Estimated by a model fitted to DFT

[estimated r2SCAN+rVV10] Pb(110) (Fm-3m)/PbSe(110) (Fm-3m) interface (remark: this method failed a lab check: work of separation): work of separation W_sep = 0.67 J/m2
[estimated r2SCAN+rVV10] VN(100) (Fm-3m)/In(110) (I4/mmm) interface: work of separation W_sep = 0.88 J/m2
[estimated r2SCAN+rVV10] C2/m Pt3Si(11-1) on Fm-3m LiF(100) (remark: this method failed a lab check: work of separation): work of separation W_sep = 0.39 J/m2
[estimated r2SCAN+rVV10] Pbam Ru5Si3(110) on Fm-3m Pt(100): work of separation W_sep = 4.88 J/m2
[estimated r2SCAN+rVV10] Ti2GaN(0001) (P63/mmc)/NdHg(110) (Pm-3m) interface: work of separation W_sep = 2.8 J/m2
[estimated r2SCAN+rVV10] NbSb2(10-1) (C2/m)/Cs2SnCl6(111) (Fm-3m) interface (remark: this method failed a lab check: work of separation): work of separation W_sep = 0.24 J/m2
[estimated r2SCAN+rVV10] CoB(210) (Pnma)/TiSi2(111) (Fddd) interface: work of separation W_sep = 2.75 J/m2
[estimated r2SCAN+rVV10] Ta2N(10-10) (P-31m)/PrMg(110) (Pm-3m) interface: work of separation W_sep = 2.74 J/m2